Estimates from a network trained on simulations for materials that may not exist:

Calculations on C2Hf4InSb [P-6m2, #187] with ML-DFT-r2SCAN yield a reflectivity for light of wavelength 450 nm of 42.6 %.
With ML-DFT-r2SCAN, we obtain for barium ruthenium antimonide (Ba6RuSb2) [R32, #155] a reflectivity for light of wavelength 450 nm of 38.2 %.